Machine-learning estimates, not calculations

Crystal & Theory & Remark & Work of separation [J/m²] \\
\hline
Bi(011̄5) grown on cubic CdS(100) & ML-estimated r2SCAN+rVV10 & this method failed a lab check: work of separation & 0.36 \\
ZrC(100) grown on ScSi(111) & ML-estimated r2SCAN+rVV10 & - & 2.11 \\
Pm-3m FeRh(111) on P63mc ZnO(0001)A & ML-estimated r2SCAN+rVV10 & this method failed a lab check: work of separation & 3.13 \\
Mo(100) grown on BaF₂(111) & ML-estimated r2SCAN+rVV10 & this method failed a lab check: work of separation & 0.86 \\
Fd-3m PrMg2(111) on Fd-3m Ti2C(111) & ML-estimated r2SCAN+rVV10 & - & 2.95 \\
ZnTe(110) grown on ThSe₂(100) & ML-estimated r2SCAN+rVV10 & - & 0.21 \\
I41/amd WB(001) on P63/mmc Nb2GaC(0001) & ML-estimated r2SCAN+rVV10 & - & 5.56 \\
Ccce AuSn4(001) on Fm-3m Pd(100) & ML-estimated r2SCAN+rVV10 & - & 3.27 \\
MnPt(001) grown on CdF₂(111) & ML-estimated r2SCAN+rVV10 & this method failed a lab check: work of separation & 1.27 \\
I-42d SiO2(110) on Fm-3m PbF2(111) & ML-estimated r2SCAN+rVV10 & - & 1.96 \\
I4/m Nb5Te4(100) on Pm-3m CsCl(110) & ML-estimated r2SCAN+rVV10 & this method failed a lab check: work of separation & 0.17 \\
cubic CuI(110) grown on BeS(110) & ML-estimated r2SCAN+rVV10 & - & 0.2 \\
Ru₂Si(100) grown on LaCd(110) & ML-estimated r2SCAN+rVV10 & - & 3.64 \\
Sb(0001) grown on TiGa₃(112) & ML-estimated r2SCAN+rVV10 & - & 0.92 \\
TiRu(100) grown on Sb₂Te(0001) & ML-estimated r2SCAN+rVV10 & - & 2.38 \\
Pt(100) grown on TaAs₂(201̄) & ML-estimated r2SCAN+rVV10 & - & 3.53 \\